# Output of a DFT surrogate for materials that may not exist

[ML-HSE] Fr₂RbIn₃F₁₂ (R3̄m, #166): bandgap calculated with spin–orbit coupling (SOC) = 6.5 eV